Predictions of a model fitted to DFT for real and hypothetical materials (not simulated directly)

## GaTeS (P21/c)
ML-DFT-r2SCAN results
remark: without LO-TO splitting
highest Γ-point phonon frequency: 357 cm⁻¹

## ZnNbLa2Sb5PO16 (R-3)
ML-DFT-r2SCAN results
remark: without LO-TO splitting
highest Γ-point phonon frequency: 905 cm⁻¹